an ML model of a dielectric-dependent hybrid + SOC gives the LaScO$_{3}$/Sr$_{0.5}$Ca$_{0.5}$Zr$_{0.75}$Ti$_{0.25}$O$_{3}$ heterojunction (substrate: LaScO$_{3}$(001)) (remark: this method failed a lab check) a valence band offset of LaScO$_{3}$ with respect to Sr$_{0.5}$Ca$_{0.5}$Zr$_{0.75}$Ti$_{0.25}$O$_{3}$ of 0.31 eV.
an ML model of a dielectric-dependent hybrid + SOC gives the Sr$_{0.5}$Pb$_{0.5}$Zr$_{0.5}$Hf$_{0.5}$O$_{3}$/KSb$_{0.5}$Nb$_{0.5}$O$_{3}$ heterojunction (substrate: SrTiO$_{3}$(001)) (remark: this method failed a lab check) a valence band offset of Sr$_{0.5}$Pb$_{0.5}$Zr$_{0.5}$Hf$_{0.5}$O$_{3}$ with respect to KNb$_{0.5}$Sb$_{0.5}$O$_{3}$ of 1.44 eV.
an ML model of a dielectric-dependent hybrid + SOC predicts that the Ag$_{0.5}$K$_{0.5}$NbO$_{3}$/CaGe$_{0.5}$Zr$_{0.5}$O$_{3}$ heterojunction (substrate: PbHfO$_{3}$(001)) (remark: this method failed a lab check) has a valence band offset of K$_{0.5}$Ag$_{0.5}$NbO$_{3}$ with respect to CaZr$_{0.5}$Ge$_{0.5}$O$_{3}$ of 0.83 eV.
an ML model of a dielectric-dependent hybrid + SOC predicts that the Ca$_{0.5}$Ba$_{0.5}$TiO$_{3}$/KTaO$_{3}$ heterojunction (substrate: LSAT(001)) (remark: this method failed a lab check) has a valence band offset of Ba$_{0.5}$Ca$_{0.5}$TiO$_{3}$ with respect to KTaO$_{3}$ of 0.49 eV.